## Mg$_2$CdTe$_3$ (No. 9)
ML-HSEsol results
ε$_{inf}$: 5.62

## In$_4$KS$_3$ (No. 157), (10$\bar{1}$1)-oriented surface
ML-r²SCAN results
WF: 3.65 eV

## PdFe$_4$Ta (No. 216)
ML-r²SCAN results
ħω_p: 3.13 eV

## amorphous Al68B14Zr12Ca6 oxide
ML-r²SCAN results
remark: a learned potential made the glass
zero-frequency dielectric constant: 9.6

## junction between In$_x$Ga$_{1-x}$As (x = 0.5) and Si$_{1-x}$Ge$_x$ (x = 0.9375) on a (001) In$_{0.125}$Al$_{0.875}$As substrate
ML-HSE06 + spin-orbit coupling results
remark: this method failed a lab check
conduction-band edge of Si$_{0.0625}$Ge$_{0.9375}$ above that of In$_{0.5}$Ga$_{0.5}$As: 0.26 eV

## amorphous S92Y8 oxide
ML-r²SCAN results
remark: a learned potential made the glass
formation energy: -2.11 eV/atom

## junction between InAs and In$_{0.5}$Al$_{0.25}$Ga$_{0.25}$P on a (001) InAs substrate
ML-HSE06 + spin-orbit coupling results
remark: this method failed a lab check
valence-band edge of InAs above that of In$_{0.5}$Al$_{0.25}$Ga$_{0.25}$P: 0.18 eV

## Sn4As2Se (I4/mmm)
ML-r2SCAN+rVV10 results
ħω_p: 4.78 eV

## Ta$_2$GaC(0001) [P6$_3$/mmc] contact on Zr$_2$N$_2$S(0001) [P6$_3$/mmc]
ML-r2SCAN+rVV10 with HSE06 band edges results
remark: this method failed a lab check
Schottky barrier height for electrons: -0.26 eV

## Ga$_6$Zr$_{12}$Ba$_3$Sb$_2$C (No. 8)
ML-r²SCAN results
compression modulus: 69 GPa

## Ni$_3$PtPd$_4$ (No. 166)
ML-r²SCAN results
ħω_p: 5.70 eV

## amorphous Si$_{0.71}$Na$_{0.17}$Y$_{0.12}$O$_{1.69}$
ML-r²SCAN results
remark: a learned potential made the glass
zero-frequency dielectric constant: 6.01

## AuFHgSiS$_4$ (No. 7), (010)-oriented surface
ML-r²SCAN results
IP: 6.57 eV

## Lu$_2$CuW$_2$O$_{14}$Te$_2$ (No. 2), (010)-oriented surface, from the bulk band edges
ML-r²SCAN results
IP: 6.72 eV

## MoMgO$_3$ (No. 62)
ML-r2SCAN+U results
formation enthalpy: -2.37 eV/atom

## GeSiSe3 (P21/c), Se vacancy
ML-DD-RSH-CAM results
remark: further charges may be stable
acceptor ionization energy (-/0): 1.83 eV

## TlLu$_4$Ca$_5$NaP$_2$O$_{17}$ (No. 13), evaluated at temperature T = 300 K
ML-r²SCAN results
κ$_L$ (isotopically pure): 1.43 W/m·K

## GaTi$_2$B$_2$ (No. 187)
ML-HSE results
estimated energy band gap: 0.00 eV

## junction between GaAs$_{1-x}$Sb$_x$ (x = 0.5) and In$_x$Ga$_{1-x}$P (x = 0.75) on a (001) GaAs$_{0.9375}$P$_{0.0625}$ substrate
ML-HSE06 + spin-orbit coupling results
remark: this method failed a lab check
valence-band edge of GaAs$_{0.5}$Sb$_{0.5}$ above that of In$_{0.75}$Ga$_{0.25}$P: 1.01 eV

## stack of two HfSe$_3$ monolayers
ML-r2SCAN+rVV10 results
remark: this method failed a lab check
separation work: 0.339 J m⁻²

## In$_2$Se$_3$(10$\bar{1}$0) [P6$_1$]/TiO$_2$(100) [P4$_2$/mnm] stack
ML-r2SCAN+rVV10 with HSE06 band edges results
valence-band edge of In$_2$Se$_3$ above that of TiO$_2$: 2.09 eV

## NiYSe (No. 216), (311)-oriented surface
ML-r2SCAN+rVV10 results
E$_{surf}$: 0.91 J m⁻²

## VRh$_3$–CdSe(000$\bar{1}$) interface
ML-r²SCAN results
specific interfacial energy: 0.87 J m⁻²

## ZnCd$_2$O$_3$ (No. 1)
ML-HSE results
ε$_{inf}$: 4.67

## lanthanum oxytelluride (La$_2$O$_2$Te) (No. 139)
ML-HSE results
ε$_{inf}$: 5.90

## Nb$_2$Rb$_3$S$_{11}$ (No. 15), (100)-oriented surface, from the bulk band edges
ML-HSE results
IP: 4.96 eV

## TaMg$_2$N$_3$ (No. 36), point defect O$_\text{N}$
ML-HSE results
remark: further charges may be stable
(0/+) level relative to the valence band maximum: 3.54 eV

## I4/mcm CoSn2(110) on Fm-3m ScN(100)
ML-r2SCAN+rVV10 with HSE06 band edges results
remark: this method failed a lab check
Schottky barrier height for electrons: 0.03 eV

## Au$_2$Pd$_2$Ni$_9$Cu$_4$Fe (No. 12)
ML-r²SCAN results
compression modulus: 189 GPa

## amorphous Al$_{0.72}$Na$_{0.15}$P$_{0.07}$Hf$_{0.06}$O$_{1.45}$
ML-r²SCAN results
remark: a learned potential made the glass
zero-frequency dielectric constant: 8.2

## Ba6As2O (P21/c)
ML-r2SCAN+rVV10 results
estimated energy band gap: 0.00 eV

## AgInS$_2$(101) [I$\bar{4}$2d]/BeTe(110) [F$\bar{4}$3m] stack
ML-r2SCAN+rVV10 with HSE06 band edges results
valence-band edge of AgInS$_2$ above that of BeTe: -0.68 eV